Properties predicted by machine learning for real and hypothetical materials (not simulated directly).

[ML-r2SCAN+rVV10] amorphous B53Si39Al8 oxide (remark: a learned potential made the glass): mass density (ρ) = 2.05 g/cc
[ML-r2SCAN+rVV10] non-crystalline In₀.₁₅Ge₀.₁₇Sb₀.₀₈C₀.₆ (remark: a learned potential made the glass): mass density (ρ) = 5.57 g/cc
[ML-r2SCAN+rVV10] non-crystalline Te₀.₇₁Bi₀.₂Si₀.₀₉O₁.₉ (remark: a learned potential made the glass): mass density (ρ) = 5.98 g/cc
[ML-r2SCAN+rVV10] non-crystalline Ga₀.₁₃Sb₀.₃₂Se₀.₅₅ (remark: a learned potential made the glass): mass density (ρ) = 5.15 g/cc
[ML-r2SCAN+rVV10] amorphous Zn54As35W11 oxide (remark: a learned potential made the glass): mass density (ρ) = 5.31 g/cc
[ML-r²SCAN] non-crystalline Fe₀.₄₇B₀.₅₃ (remark: a learned potential made the glass): mass density (ρ) = 6.49 g/cc
[ML-r2SCAN+rVV10] amorphous Hf50Te37Zr13 oxide (remark: a learned potential made the glass): mass density (ρ) = 7.10 g/cc
[ML-r2SCAN+rVV10] non-crystalline Zr₀.₅₅Si₀.₃₅Hf₀.₁O₂ (remark: a learned potential made the glass): mass density (ρ) = 4.72 g/cc
[ML-r²SCAN] amorphous Mo61Al14Fe25 (remark: a learned potential made the glass): mass density (ρ) = 8.58 g/cc
[ML-r2SCAN+rVV10] amorphous Si80Ir20 oxide (remark: a learned potential made the glass): mass density (ρ) = 3.20 g/cc
[ML-r2SCAN+rVV10] non-crystalline Ta₀.₈₈Bi₀.₁₂O₂.₃₈ (remark: a learned potential made the glass): mass density (ρ) = 7.71 g/cc
[ML-r2SCAN+rVV10] non-crystalline Ge₀.₂As₀.₅₉Se₀.₂₁ (remark: a learned potential made the glass): mass density (ρ) = 4.73 g/cc
[ML-r²SCAN] amorphous Fe56B28Y16 (remark: a learned potential made the glass): mass density (ρ) = 6.19 g/cc
[ML-r2SCAN+rVV10] amorphous Bi55Fe36Ba9 oxide (remark: a learned potential made the glass): mass density (ρ) = 7.32 g/cc
[ML-r2SCAN+rVV10] non-crystalline Si₀.₄₃Al₀.₃₃Ge₀.₁₂B₀.₁₂O₁.₇₈ (remark: a learned potential made the glass): mass density (ρ) = 2.59 g/cc
[ML-r2SCAN+rVV10] non-crystalline Al₀.₃₈W₀.₂₅Ga₀.₂₂Zn₀.₁₅O₁.₈ (remark: a learned potential made the glass): mass density (ρ) = 4.96 g/cc